Estimated by a model fitted to DFT

Calculations on the 4H-structured silicon carbide (10−10)–platinum(111) interface with surrogate r2SCAN+rVV10 (remark: this method failed its lab check) yield an ideal work of separation of 3.8 J/m2.
Calculations on the IrGe4(0001) (P3121)/Ba3Nb2O8(0001) (R-3m) interface with surrogate r2SCAN+rVV10 (remark: this method failed a lab check: work of separation) yield an ideal work of separation of 0.7 J/m2.
Calculations on the molybdenum digermanide (101) (Pnma)/LuPd(100) (Pm-3m) interface with surrogate r2SCAN+rVV10 yield an ideal work of separation of 3.6 J/m2.
With surrogate r2SCAN+rVV10, we obtain for the lutetium monosulfide (100) (Fm-3m)/ThRh3(100) (Pm-3m) interface an ideal work of separation of 3.3 J/m2.
With surrogate r2SCAN+rVV10, we obtain for the lithium niobite (0001) (P63/mmc)/potassium antimonide (0001) (P63/mmc) interface an ideal work of separation of 1 J/m2.
Calculations on Fm-3m ScB12(111) on Fd-3m YNi2(111) with surrogate r2SCAN+rVV10 yield an ideal work of separation of 5.2 J/m2.
With surrogate r2SCAN+rVV10, we obtain for the palladium diselenide (001) (Pbca)/aluminum tetraoxycarbide (010) (Cmc21) interface an ideal work of separation of 0.3 J/m2.
With surrogate r2SCAN+rVV10, we obtain for the silicon disulfide (100) (Ibam)/barium nickelate (10-10) (P63/mmc) interface an ideal work of separation of 0.2 J/m2.
With surrogate r2SCAN+rVV10, we obtain for the ruthenium(10-10) (P63/mmc)/hafnium diboride (0001) (P6/mmm) interface an ideal work of separation of 6.3 J/m2.
With surrogate r2SCAN+rVV10, we obtain for the copper diselenide (010) (Pnnm)/InGaO3(0001) (P63/mmc) interface (remark: this method failed a lab check: work of separation) an ideal work of separation of 0.3 J/m2.
With surrogate r2SCAN+rVV10, we obtain for I4/mmm WSi2(001) on Pnma ThSe2(001) (remark: this method failed a lab check: work of separation) an ideal work of separation of 1.4 J/m2.
With surrogate r2SCAN+rVV10, we obtain for Pnma Sr2Si(010) on R-3m KLaTe2(01-12) an ideal work of separation of 0.7 J/m2.
With surrogate r2SCAN+rVV10, we obtain for the calcium chromate (101) (I41/amd)/Ag2GeS3(100) (Cmc21) interface an ideal work of separation of 0.3 J/m2.
Calculations on the iridium(110) (Fm-3m)/copper aluminum disulfide (101) (I-42d) interface with surrogate r2SCAN+rVV10 (remark: this method failed a lab check: work of separation) yield an ideal work of separation of 2.1 J/m2.
Calculations on the Pt2Si3(10-10) (P63/mmc)/tantalum(100) (Im-3m) interface with surrogate r2SCAN+rVV10 yield an ideal work of separation of 4.2 J/m2.
Calculations on P6/mmm CoSn(0001) on Fm-3m CaTe(100) with surrogate r2SCAN+rVV10 (remark: this method failed a lab check: work of separation) yield an ideal work of separation of 1 J/m2.
With surrogate r2SCAN+rVV10, we obtain for P-62m SrP(10-10) on Pm-3m SrZrO3(100) an ideal work of separation of 1.3 J/m2.
With surrogate r2SCAN+rVV10, we obtain for the dysprosium dihydride (111) (Fm-3m)/PrCuS2(001) (P21/c) interface (remark: this method failed a lab check: work of separation) an ideal work of separation of 1.3 J/m2.
With surrogate r2SCAN+rVV10, we obtain for the BaAg2(011) (Imma)/Hf3Al3C5(0001) (P63/mmc) interface an ideal work of separation of 1.8 J/m2.
Calculations on Pn-3m SiC2N4(100) on Cmcm TlI(001) with surrogate r2SCAN+rVV10 yield an ideal work of separation of 0.3 J/m2.
Calculations on the osmium diantimonide (010) (Pnnm)/aluminum antimonide (110) (F-43m) interface with surrogate r2SCAN+rVV10 yield an ideal work of separation of 1.4 J/m2.
With surrogate r2SCAN+rVV10, we obtain for Imm2 Cu2SnTe3(010) on C2/c Nb2O5(100) (remark: this method failed a lab check: work of separation) an ideal work of separation of 0.3 J/m2.
With surrogate r2SCAN+rVV10, we obtain for the TiIr3(110) (Pm-3m)/CuBSe2(101) (I-42d) interface (remark: this method failed a lab check: work of separation) an ideal work of separation of 2.7 J/m2.
Calculations on the Zr2Se(010) (Pnnm)/strontium(0001) (P63/mmc) interface with surrogate r2SCAN+rVV10 yield an ideal work of separation of 1.5 J/m2.
Calculations on Cmc21 Si2N2O(110) on Pbcn MgNb2O6(110) with surrogate r2SCAN+rVV10 yield an ideal work of separation of 1.7 J/m2.
With surrogate r2SCAN+rVV10, we obtain for the terbium oxytelluride (103) (I4/mmm)/bismuth oxytelluride (103) (I4/mmm) interface an ideal work of separation of 1.3 J/m2.
With surrogate r2SCAN+rVV10, we obtain for Im-3m W(100) on P-4m2 AlInAs2(100) [zincblende (110)] (remark: this method failed a lab check: work of separation) an ideal work of separation of 3.3 J/m2.
With surrogate r2SCAN+rVV10, we obtain for Pnma PtSi(011) on I4/mmm Pt2Si(101) an ideal work of separation of 2.4 J/m2.
With surrogate r2SCAN+rVV10, we obtain for Fd-3m Ge(111) on P63/mmc GaS(0001) an ideal work of separation of 0.3 J/m2.
With surrogate r2SCAN+rVV10, we obtain for the NdPt2(110) (Fd-3m)/osmium monosilicide (110) (P213) interface (remark: this method failed a lab check: work of separation) an ideal work of separation of 3.6 J/m2.
Calculations on Fm-3m Ir2P(111) on Pm-3m LaSn3(100) with surrogate r2SCAN+rVV10 yield an ideal work of separation of 2.9 J/m2.
Calculations on the LaRh2(111) (Fd-3m)/molybdenum ditelluride (001) (P21/m) interface with surrogate r2SCAN+rVV10 yield an ideal work of separation of 1.5 J/m2.